Machine-learning estimates, not calculations

{"formula": "MgO", "sg": "Fm-3m", "case": "Be on Mg's site next to N on O's site", "xc": "ML-predicted DFT-HSE06", "pair binding energy (positive if bound) for Be_Mg^0 + N_O^1- -> (Be_Mg–N_O)^1- [eV]": 0.62}
{"formula": "monoclinic ZrO2", "sg": "P2_1/c, No. 14", "case": "carbon-oxygen pair (C_O–O_i)", "xc": "ML-predicted DFT-HSE06", "remark": "shallow levels aren't counted", "(0/2−) defect level below the bottom of the conduction band [eV]": 1.48}
{"formula": "C-type Sc2O3", "case": "lithium-vacancy pair (Li_Sc–V_O)", "xc": "ML-predicted DFT-HSE06", "remark": "shallow levels aren't counted", "(0/1−) defect level above the top of the valence band [eV]": 4.32}
{"formula": "monoclinic HfO2", "case": "nitrogen replacing oxygen paired with an interstitial vanadium atom", "xc": "surrogate DFT-HSE06", "pair binding energy (positive if bound) for neutral pair from neutral constituents [eV]": 3.19}
{"formula": "4H-SiC", "sg": "P63mc", "case": "Mg on Si's site next to Na on Si's site", "xc": "ML-predicted DFT-HSE06", "pair binding energy (positive if bound) for Mg_Si^1- + Na_Si^0 -> (Mg_Si–Na_Si)^1- [eV]": 0.52}
{"formula": "hexagonal BN", "case": "indium-sodium pair (In_B–Na_B)", "xc": "ML-DFT-HSE06", "remark": "shallow levels aren't counted", "(2+/1+) defect level above the top of the valence band [eV]": 0.02}
{"formula": "zinc-blende CdTe", "sg": "F-43m", "case": "La on Cd's site next to Mo on Cd's site", "xc": "ML-estimated DFT-HSE06", "remark": "shallow levels aren't counted", "(2+/1+) defect level above the top of the valence band [eV]": 0.48}
{"formula": "alpha-Al2O3", "case": "zirconium-nitrogen pair (Zr_Al–N_i)", "xc": "ML-estimated DFT-HSE06", "pair binding energy (positive if bound) for Zr_Al^1+ + N_i^0 -> (Zr_Al–N_i)^1+ [eV]": 0.55}